Rough figures, taken from calculations and perturbed at random

Compound & Symmetry & System & Method & Remark & Result \\
\hline
alpha-quartz silica & - & Ge on the Si site adjacent to an O monovacancy & approximate HSE06 & - & binding energy E_b (isolated defects minus complex) for neutral defects 1.5 eV \\
HfO2 & Pca21 & N on O's site next to a vacancy of O & approximate HSE06 & a level of N_O–v_O may be missing & binding energy E_b (isolated defects minus complex) for N_O′ + V_O′′ ⇌ (N_O–V_O)′′′ 0.03 eV \\
HZO (HfZrO4) & Pc & F on the O site adjacent to Ti on the Hf site, an ordered alloy & approximate HSE06 & - & binding energy E_b (isolated defects minus complex) for neutral defects 1.59 eV \\
wurtzite AlN & P63mc & Hf on Al's site next to Si on Al's site & approximate HSE06 & the host may rearrange around Hf_Al–Si_Al(-2) & binding energy E_b (isolated defects minus complex) for Hf_Al′ + Si_Al′ ⇌ (Hf_Al–Si_Al)′′ 1.74 eV \\